compound & symmetry & method & colour parameter L* \\
\hline
BaTa$_{3}$Se$_{6}$ & P6$_{3}$/mcm & ML-r2SCAN+rVV10 & 65.3 \\
Mg$_{2}$Ni$_{5}$SnB$_{2}$ & P4/mbm & ML-r²SCAN & 76.0 \\
Na2BiTe3 & Cmmm & ML-r2SCAN+rVV10 & 66.8 \\
Sr$_{3}$Ga$_{3}$Al$_{8}$ & Immm & ML-r²SCAN & 83.9 \\
Pd$_{8}$Ag$_{2}$Ga & C2/m & ML-r²SCAN & 83.1 \\
Mg$_{2}$Ir$_{2}$Si & I4/mmm & ML-r²SCAN & 74.6 \\
SrZn$_{3}$Ag$_{16}$N$_{2}$ & C2/m & ML-r²SCAN & 85.5 \\
PrNi$_{2}$As$_{2}$ & I4/mmm & ML-r²SCAN & 75.0 \\
ordered Ca$_{0.2}$Sr$_{0.8}$ & C2/m & ML-r²SCAN & 89.3 \\
HfPt6Al & P4/mmm & ML-r²SCAN & 80.5 \\
Pd4Si & I4/m & ML-r²SCAN & 80.4 \\
AgNiIr$_{2}$Sb$_{4}$ & P$\bar{3}$c1 & ML-r²SCAN & 77.2 \\
NiPdAuAl & F$\bar{4}$3m & ML-r²SCAN & 79.6 \\
TiNb$_{2}$InNiSe$_{4}$ & P4/nmm & ML-r2SCAN+rVV10 & 70.9 \\
HfCuBe2 & Cmcm & ML-r²SCAN & 78.3 \\
Ni$_{2}$AuIn & P4/mmm & ML-r²SCAN & 79.2 \\
TiV$_{4}$WSi$_{2}$ & Pm & ML-r²SCAN & 79.4 \\
Sr$_{9}$In$_{4}$N & I4/m & ML-r²SCAN & 74.9 \\
V$_{2}$Ni$_{9}$Ga & P4/mmm & ML-r²SCAN & 86.1 \\
Ta$_{2}$CoGa$_{2}$ & C2/m & ML-r²SCAN & 76.6 \\
Ba4MgZn2Al & R-3m & ML-r²SCAN & 81.3 \\
Rh$_{3}$Cu & Pmmn & ML-r²SCAN & 89.8 \\
HoCrGe$_{2}$ & Cmcm & ML-r²SCAN & 75.8 \\
Ti$_{4}$Mn$_{5}$Au & P4/mmm & ML-r²SCAN & 74.7 \\
ZrY$_{4}$Ir$_{5}$ & P4/mmm & ML-r²SCAN & 75.2 \\
Hf2MnAl3Ni4Sn4 & R-3m & ML-r²SCAN & 75.9 \\
MoRu$_{6}$Zr$_{5}$ & Cmmm & ML-r²SCAN & 78.2 \\
Ce2ZrPd4Si4 & Immm & ML-r²SCAN & 74.9 \\
Zr$_{4}$TiC$_{4}$ & I4/m & ML-r²SCAN & 72.2 \\
La$_{5}$GeS$_{4}$ & I4/m & ML-r²SCAN & 58.1 \\
HfIr5Si & P4/mmm & ML-r²SCAN & 74.1 \\
Mn20Co3Ni & P-62m & ML-r²SCAN & 77.7 \\